Estimates, from a fitted model

# ML-estimated lattice parameter [Å]; ML-estimated heat of formation [eV per atom]; ML-estimated shear modulus [GPa]; ML-estimated bulk modulus [GPa]
trigonal BiTeFeO$_{6}$ [P312, no. 149]: 5.060 -1.39 58 140
Hg2As2S7 [Fd-3m]: 9.48 -0.14 12.9 24.2
tetragonal Pd$_{4}$As$_{2}$S [P4$_{2}$/mnm, no. 136]: 8.64 -0.40 26.8 120
cubic Ti$_{0.76}$V$_{0.24}$Co$_{2}$Sn [Fm$\bar{3}$m, no. 225]: 6.31 -0.34 75 166
tetragonal Zn$_{3}$As$_{1.6}$P$_{0.4}$ [P4$_{2}$/nmc, no. 137]: 8.66 -0.29 32.4 66
rhombohedral LaAgTe$_{2}$ [R$\bar{3}$m, no. 166]: 5.694 -1.18 19.6 43.6
hexagonal Zr$_{2}$Al$_{0.23}$Sn$_{0.77}$C [P6$_{3}$/mmc, no. 194]: 3.383 -0.89 87 141
hexagonal HfI [P6$_{3}$/mmc, no. 194]: 3.896 -0.80 21.8 40.1
Na8ReBr6N2 [Fm-3m]: 9.65 -1.20 13.5 24.0
Pd5PbAs [P4/mmm]: 4.027 -0.36 41.1 138
cubic H$_{3}$P$_{6}$N$_{11}$ [P2$_{1}$3, no. 198]: 8.45 -0.40 61 89
tetragonal Ag$_{2}$CdGeSe$_{4}$ [I$\bar{4}$, no. 82]: 5.997 -0.36 14.4 49.0
cubic YbTb [Fm$\bar{3}$m, no. 225]: 5.045 -0.03 13.2 21.6
hexagonal BiEuS [P6$_{3}$/mmc, no. 194]: 4.523 -1.48 21.7 35.8
hexagonal CoLu$_{2}$Si$_{3}$ [P6$_{3}$/mmc, no. 194]: 6.47 -0.78 76 116
tetragonal EuFe$_{2}$As$_{1.8}$P$_{0.2}$ [I4/mmm, no. 139]: 3.941 -0.69 37.3 46.9